# ML estimates for known or invented materials (not calculations)

When a vacancy on the Ge sublattice (VGe) in germanium(II) selenide in Pnma (in the growth that favours it most) is calculated with ML-r²SCAN+rVV10 with HSE06 band edges (remark: further charges may be stable), the energy of defect formation with the Fermi level at the gap centre is 0.46 eV.
We ran ML-r²SCAN with HSE06 band edges on Mn incorporated on the Mg sublattice (MnMg) in magnesium monosulfide in Fm-3m (in the growth that favours it most) (remark: further charges may be stable) and found that its energy of defect formation with the Fermi level at the gap centre is -0.01 eV.
When As on Se's site in RhSbSe in P213 (in the growth that favours it most) is calculated with ML-r²SCAN with HSE06 band edges (remark: further charges may be stable), the energy of defect formation with the Fermi level at the gap centre is 0.46 eV.
We ran ML-r²SCAN with HSE06 band edges on Al incorporated on the Zn sublattice (AlZn) in Zn3Mo2O9 in P21/m (in the growth that favours it most) (remark: further charges may be stable) and found that its energy of defect formation with the Fermi level at the gap centre is 0.12 eV.
We ran ML-r²SCAN with HSE06 band edges on interstitial Te (Te_i) in CsRbSiTe3 in C2/m (in the growth that favours it most) (remark: further charges may be stable) and found that its energy of defect formation with the Fermi level at the gap centre is 0.84 eV.
We ran ML-r²SCAN with HSE06 band edges on an Y antisite on the Sc site (YSc) in yttrium orthoscandate in Pnma (in the growth that favours it most) (remark: further charges may be stable) and found that its energy of defect formation with the Fermi level at the gap centre is 0.65 eV.
When interstitial H (H_i) in GeSiO4 in P3121 (in the growth that favours it most) is calculated with ML-r²SCAN with HSE06 band edges (remark: further charges may be stable), the energy of defect formation with the Fermi level at the gap centre is 0.91 eV.
When interstitial H (H_i) in Y3ScO6 in Cmc21 (in the growth that favours it most) is calculated with ML-r²SCAN with HSE06 band edges (remark: further charges may be stable), the energy of defect formation with the Fermi level at the gap centre is 0.95 eV.
When a vacancy on the Ca sublattice (VCa) in Ca2ZnP2 in P21/c (in the growth that favours it most) is calculated with ML-r²SCAN with HSE06 band edges (remark: further charges may be stable), the energy of defect formation with the Fermi level at the gap centre is 1.32 eV.
When Zn incorporated on the Ga sublattice (ZnGa) in Ga2SnTe in I-42d is calculated with an ML model of the study of a defect (r²SCAN, against HSE06's band edges) (remark: further charges may be stable), the E_form (mid-gap Fermi level, growth conditions favoring the defect) is 0.38 eV.
When a vacancy on the Ho sublattice (VHo) in Ho6UO12 in R-3 (in the growth that favours it most) is calculated with ML-r²SCAN with HSE06 band edges (remark: further charges may be stable), the energy of defect formation with the Fermi level at the gap centre is 4.84 eV.
We ran an ML model of the study of a defect (r²SCAN, against HSE06's band edges) on Ti on Nb's site in Li4TaNb3O12 in R3 (remark: further charges may be stable) and found that its E_form (mid-gap Fermi level, growth conditions favoring the defect) is -0.10 eV.